At the ML-r²SCAN level, tetragonal Sc$_{9}$Al$_{8}$Zn$_{8}$Cu$_{3}$Pd$_{4}$ in P4/mmm shows a Poisson ratio of 0.263.
At the ML-r²SCAN level, monoclinic NbRu$_{4}$Ga$_{3}$ in Cm shows a Poisson ratio of 0.303.
At the ML-r²SCAN+U level, Mn2Ge4O11 in P-1 shows a Poisson ratio of 0.281.
According to ML-r²SCAN+U, cubic Au$_{2}$Mn$_{2}$F$_{7}$ in Fd$\bar{3}$m has a Poisson ratio of 0.366.
At the ML-r²SCAN level, Y2HfAl3C2 in R-3m shows a Poisson ratio of 0.215.
At the ML-r²SCAN level, Cs4CdV5O15Cl in P4 shows a Poisson ratio of 0.286.
According to ML-r²SCAN, hexagonal Sr$_{4}$Ca$_{3}$F$_{14}$ in P$\bar{6}$2m has a Poisson ratio of 0.301.
At the ML-r²SCAN level, tetragonal Y$_{15}$Cu$_{4}$Ni$_{2}$Mo$_{3}$ in I4/mcm shows a Poisson ratio of 0.333.